Estimated by a model fitted to DFT

SrSn(010) (Cmcm)/SrCaGe(100) (Pnma) junction by ML-predicted r²SCAN+rVV10 (remark: this method failed a lab check: work of separation) => interfacial work of separation 0.88 J m-2
Immm RbO(001) on Pm-3m KZnF3(100) by ML-predicted r²SCAN+rVV10 => interfacial work of separation 0.44 J m-2
MoO2(10-1) (P2_1/c)/AlN(11-20) (P6_3mc) junction by ML-predicted r²SCAN+rVV10 (remark: this method failed a lab check: work of separation) => interfacial work of separation 1.91 J m-2
Ni(100) (Fm-3m)/Si(100) (Fd-3m) junction by ML-predicted r²SCAN+rVV10 (remark: this method failed a lab check: work of separation) => interfacial work of separation 3.8 J m-2
LaMg2(100) (Fd-3m)/LaCuOSe(102) (P4/nmm) junction by ML-predicted r²SCAN+rVV10 (remark: this method failed a lab check: work of separation) => interfacial work of separation 1.33 J m-2
TiAl3(101) (I4/mmm)/GaTe(20-1) (C2/m) junction by ML-predicted r²SCAN+rVV10 (remark: this method failed a lab check: work of separation) => interfacial work of separation 0.76 J m-2
PtTe2(0001) (P-3m1)/ScVO4(100) (I4_1/amd) junction by ML-predicted r²SCAN+rVV10 (remark: this method failed a lab check: work of separation) => interfacial work of separation 0.37 J m-2
Rh(110) (Fm-3m)/La3TaO7(001) (Cmcm) junction by ML-predicted r²SCAN+rVV10 (remark: this method failed a lab check: work of separation) => interfacial work of separation 2.18 J m-2
P6/mmm SrAg5(0001) on R-3m Bi2Te3(0001) by ML-predicted r²SCAN+rVV10 (remark: this method failed a lab check: work of separation) => interfacial work of separation 0.89 J m-2
P63/mmc Tl(0001) on P63/mmc AuSn(10-11) by ML-predicted r²SCAN+rVV10 => interfacial work of separation 1.23 J m-2
NdOBr(001) (P4/nmm)/ZnAl2O4(100) (Fd-3m) junction by ML-predicted r²SCAN+rVV10 => interfacial work of separation 1.13 J m-2
YSi2(10-11) (P6/mmm)/Y4C5(100) (Pbam) junction by ML-predicted r²SCAN+rVV10 => interfacial work of separation 1.25 J m-2
P21/c MoO2(100) on P3121 BaZnO2(0001) by ML-predicted r²SCAN+rVV10 (remark: this method failed a lab check: work of separation) => interfacial work of separation 1.55 J m-2
LaMg3(110) (Fm-3m)/MgF2(100) (P4_2/mnm) junction by ML-predicted r²SCAN+rVV10 (remark: this method failed a lab check: work of separation) => interfacial work of separation 0.57 J m-2
Pm-3m NbRh3(110) on Fd-3m ZrW2(110) by ML-predicted r²SCAN+rVV10 => interfacial work of separation 6.12 J m-2
Ru(0001) (P6_3/mmc)/SrF2(111) (Fm-3m) junction by ML-predicted r²SCAN+rVV10 (remark: this method failed a lab check: work of separation) => interfacial work of separation 0.58 J m-2